Machine-learning estimates, not calculations

estimated r²SCAN+rVV10 gives R-3m Ba3P2O8(0001)/I41/amd ScPO4(110) a work of separation per unit area of 0.62 J m-2.